- BiTi2Sc2As (Cmmm): ML-DFT-r2SCAN ρλ figure of merit along the worst transport axis 46 ×10⁻¹⁶ Ω m²
- Sr2Cu3P4 (Ibam): ML-DFT-r2SCAN abs. cross section per particle volume (small sphere in water, 400–700 nm) 10 μm²/μm³
- GaRh5V2 (Pbam): ML-DFT-r2SCAN hyperbolic bandwidth 0.00 eV
- In2YLa (Pmmm): ML-DFT-r2SCAN elastic tensor component C33 81 GPa
- Bi6Y3RbCs2C24 (P-3m1): ML-r2SCAN+rVV10 Young's modulus 94 GPa
- ZrLu2CaO6 (R3): ML-r2SCAN+SOC SOC-induced valence-band spin splitting 17.9 meV
- TlScTe2 (C2221): ML-DFT-r2SCAN summed IR intensity ΣI_IR 1541 km/mol
- Ba3TeO6 (R-3): ML-DFT-HSE06 estimated direct band gap with SOC 5.0 eV
- C12H11TaO2Te2 (P-1): ML-r2SCAN+rVV10 shifted to the HSE06 gap optical anisotropy Δn in the long-wavelength limit 0.4
- SrRh3Zn2 (P6/mmm): ML-DFT-r2SCAN reflectance at a wavelength of 450 nm 59 %
- Ag18In4Cd3I26Br2 (P31m): ML-r2SCAN+rVV10 estimated energy gap including spin-orbit interaction 1.3 eV
- Sm2O3 (R-3): ML-r2SCAN+U transverse wave speed c_T 2.7 km/s
- Cu2Pt3La (P-62m): ML-DFT-r2SCAN unscreened Drude ħω_p 3.6 eV
- IrZr (Pmma): ML-DFT-r2SCAN interband imaginary permittivity ε″ at 5 eV 15
- Pd3La2Ge5 (Ibam): ML-DFT-r2SCAN interband imaginary permittivity ε″ at 0.5 eV 78
- InPdHf3 (P21/m): ML-DFT-r2SCAN luminous transmittance T_lum for a 10 nm thin film 23 %